NbRhSe4 [Pm] by ML-HSE06 -> predicted energy band gap 0.17 eV
triclinic Rb$_2$Li$_2$SnTe$_4$ [P-1, No. 2] by ML-HSE06 -> predicted energy band gap 1.82 eV
trigonal Cs$_2$LaCeSe$_4$ [P-3m1, No. 164] by ML-HSE06 -> predicted energy band gap 2.91 eV
rhombohedral BiInTeSe [R-3m, No. 166] by ML-HSE06 -> predicted energy band gap 0.10 eV
KZnF3 [P63/mmc] by ML-HSE06 -> predicted energy band gap 6.71 eV
orthorhombic niobium oxide phosphate [Cmc2$_1$, No. 36] by ML-HSE06 -> predicted energy band gap 4.28 eV
Sr2CuTaO6 [I4/m] by ML-HSE06 -> predicted energy band gap 2.37 eV
LiLa(CO3)2 [C2/c] by ML-HSE06 -> predicted energy band gap 6.68 eV
Ca3B2TeCl3O8 [C2] by ML-HSE06 -> predicted energy band gap 1.68 eV
rhombohedral PbSn$_2$Br$_6$ [R-3m, No. 166] by ML-HSE06 -> predicted energy band gap 2.77 eV
monoclinic C$_8$H$_7$KO$_2$Se [P2$_1$/c, No. 14] by ML-HSE06 -> predicted energy band gap 3.56 eV
monoclinic AgBiCl$_4$ [P2/c, No. 13] by ML-HSE06 -> predicted energy band gap 3.63 eV
tetragonal AgMg$_2$AlTe$_4$ [I-4, No. 82] by ML-HSE06 -> predicted energy band gap 2.66 eV
ZnSbF6 [R-3] by ML-HSE06 -> predicted energy band gap 0.64 eV
cubic TaCoSi [F-43m, No. 216] by ML-HSE06 -> predicted energy band gap 1.73 eV
orthorhombic BaSrGeO$_4$ [Pnma, No. 62] by ML-HSE06 -> predicted energy band gap 5.61 eV